Surrogate-model predictions

hexagonal lanthanum oxide (P-3m1), Ta_La-In_La pair by estimated HSE06 (remark: shallow levels aren't counted) → ε(−2/−4) − Ev 5.19 eV
rutile tin dioxide, Ca_Sn-Be_Sn pair by estimated HSE06 (remark: shallow levels aren't counted) → ε(−2/−3) − Ev 2.22 eV
3C-silicon carbide (F-43m), Sn_Si-P_Si pair by ML-predicted HSE06 → binding energy ((P_Si–Sn_Si)[+1] formed from P_Si[+1] + Sn_Si[0], positive = bound) 0.02 eV
2H-tungsten diselenide, H_i-Ge_W pair by ML-predicted HSE06 → binding energy ((Ge_W–H_i)[0] formed from Ge_W[−1] + H_i[+1], positive = bound) 0.66 eV
cubic calcium fluoride, v_F-C_F pair by ML-estimated HSE06 → binding energy ((C_F–v_F)[0] formed from C_F[−1] + v_F[+1], positive = bound) 1.41 eV
GaP (F-43m), Ni migration by the interstitial mechanism, zinc-blende, charge +2 by surrogate HSE06 → migration barrier 0.87 eV
beta-silicon nitride, Na_Si-C_N pair by ML-HSE06 → binding energy ((C_N–Na_Si)[−3] formed from C_N[−1] + Na_Si[−2], positive = bound) -0.41 eV
ZnTe (F-43m), Sn migration by the vacancy mechanism, zinc-blende, on Zn's site, paired with a vacancy of Zn, charge 0 by ML-estimated r2SCAN → migration barrier 1.54 eV
zinc-blende GaAs (F-43m), vacancy of As next to interstitial Mn by ML-estimated HSE06 → binding energy ((v_As–Mn_i)[0] formed from v_As[−1] + Mn_i[+1], positive = bound) 1.8 eV
monoclinic gallium oxide, Ga_i-F_O pair by ML-HSE06 → binding energy ((F_O–Ga_i)[0] formed from F_O[+1] + Ga_i[+1] + 2 e⁻, positive = bound) 0.32 eV
tetragonal germanium dioxide, v_Ge-Mo_Ge pair by estimated HSE06 (remark: shallow levels aren't counted) → ε(0/−1) − Ev 1.11 eV
HfO2 (Pca21), S on O's site next to interstitial Fe by ML-HSE06 (remark: shallow levels aren't counted) → ε(+3/+2) − Ev 1.8 eV
ordered Hf0.5Zr0.5O2 (Pc), v_O-Zr_O pair, an ordered alloy by surrogate HSE06 → binding energy ((Zr_O–v_O)[−1] formed from Zr_O[−1] + v_O[0], positive = bound) 1.21 eV
ordered zinc-blende In0.5Ga0.5As, F–vacancy pair moving on the As sublattice, q=+1 by ML-predicted r2SCAN → migration barrier 2.35 eV
alpha-germanium, Na_i-Sb_Ge pair by ML-estimated HSE06 → binding energy (p-type limit, EF = Ev, positive = bound) -0.29 eV
alpha-quartz SiO2 (P3221), vacancy of O next to interstitial Cu by ML-HSE06 → binding energy ((v_O–Cu_i)[0] formed from v_O[0] + Cu_i[0], positive = bound) 1.78 eV